According to ML-DFT (r2SCAN), monoclinic Sn$_2$Co$_2$Mn$_4$Y$_7$Dy (010) in No. 8 has an E$_{surf}$ of 1.21 J m-2.

According to ML-DFT (r2SCAN), hexagonal Rh$_2$NbTa (10$\bar{1}$1) in No. 194 has an E$_{surf}$ of 2.55 J m-2.